Neural-network predictions for materials that may not exist

When an In₀.₂₅Al₀.₁₂₅Ga₀.₆₂₅As/InP heterostructure on a (001) InP substrate is calculated with ML-HSE06 with spin–orbit coupling (remark: this method failed a lab check), the valence-band offset (first layer minus the second layer) is 0.46 eV.